Estimates for ideal, clean interfaces

1. Ti5Si3 (10-11) on ZrB12 (110): surrogate r2SCAN+rVV10 separation work 4.7 J/m^2
2. F-43m BN(100) on R-3m CaCN2(01-12): surrogate r2SCAN+rVV10 separation work 1.8 J/m^2
3. LuMg (100) on Pd (100): surrogate r2SCAN+rVV10 separation work 4.8 J/m^2
4. Fd-3m LaRh2(111) on Fm-3m Pt(100): surrogate r2SCAN+rVV10 separation work 3.9 J/m^2
5. rhombohedral CuAlO2 (01-12) on TlBr (100): surrogate r2SCAN+rVV10 separation work 0.4 J/m^2
6. Mo3Ga (110) on TaGe2 (10-10): surrogate r2SCAN+rVV10 separation work 4.9 J/m^2
7. Sr2Si (100) on hexagonal GaN (10-10): surrogate r2SCAN+rVV10 separation work 1.6 J/m^2
8. cubic CuI (110) on ZnAl2O4 (110): surrogate r2SCAN+rVV10 separation work 0.7 J/m^2
9. PdCu3 (100) on MnPd (110): surrogate r2SCAN+rVV10 separation work 3.2 J/m^2
10. Ni2B (101) on PrCuS2 (001): surrogate r2SCAN+rVV10 (remark: this method failed a lab check: work of separation) separation work 1.8 J/m^2
11. I4/mcm Ir3Si(001) on R-3m LiPb(11-20): surrogate r2SCAN+rVV10 separation work 2.8 J/m^2
12. VN (100) on AlGaAs2 (001) [zincblende (100)]: surrogate r2SCAN+rVV10 (remark: this method failed a lab check: work of separation) separation work 1.1 J/m^2
13. Pm-3m ScAl3(100) on R-3c AlF3(10-14): surrogate r2SCAN+rVV10 (remark: this method failed a lab check: work of separation) separation work 0.8 J/m^2
14. TiSb2 (101) on YBO3 (100): surrogate r2SCAN+rVV10 (remark: this method failed a lab check: work of separation) separation work 1.4 J/m^2
15. In (110) on LiAlGe (110): surrogate r2SCAN+rVV10 (remark: this method failed a lab check: work of separation) separation work 1 J/m^2
16. Ni3Se2 (10-11) on Co2MnSi (110): surrogate r2SCAN+rVV10 separation work 2 J/m^2